Machine-learning estimates for known or invented materials (not simulated directly)

| Crystal | Symmetry | Functional | Remark | Estimated band gap E_g [eV] |
|---|---|---|---|---|
| ZnPbP | I4/m | ML-HSE06 | - | 0.0 |
| Pb5HfTi4O15 | Cm | ML-HSE06 | - | 3.3 |
| SrSnAs2 | I-42d | ML-HSE06 | - | 0.9 |
| LiMnFeO4 | Imma | ML-HSE06 | - | 2.5 |
| K2AlRh2O6 | C2/m | ML-HSE06 | - | 0.7 |
| C2H4O2PoSi | Pc | ML-G0W0 with spin-orbit coupling | - | 4.1 |
| In2MgSe4 | I4/m | ML-G0W0 with spin-orbit coupling | - | 2.6 |
| K8SrTi2Ga2O12 | P21 | ML-HSE06 | - | 4.9 |
| Sm4GaPS9 | R3 | ML-HSE06 | 4f levels left out | 2.6 |
| Na2SnGeP2 | Pc | ML-HSE06 | - | 1.2 |
| Dy3AsO3 | C2/m | ML-HSE06 | 4f levels left out | 1.5 |
| FrK2Yb(PO4)2 | P-3m1 | ML-GW (G₀W₀@r2SCAN) | - | 4.7 |